1. HfP2O7 in P21/c: ML-r2SCAN static dielectric constant ε0 6.9
2. hexagonal Ti6Sc5 in P6_3/mmc, migration of the titanium vacancy, path: the easiest: ML-r2SCAN on a learned potential's paths diffusion barrier 0.79 eV